formula, space group, functional, remark, result
In₅Si₂Ba₅ (101̄), "C2/m, monoclinic", ML-r2SCAN+rVV10, -, work function Φ 2.63 eV
Ru2P on diamond(001), -, ML-r2SCAN meta-GGA, -, energy per unit interface area 3.98 J m-2
PuGeO₄, "P1̄, triclinic", ML-r2SCAN+U, -, modulus of elasticity in shear 59 GPa
I4/mcm Mo5Si3(110) on I-42d CuGaSe2(110), -, ML-r2SCAN+rVV10, this method failed a lab check, separation work 2.09 J m-2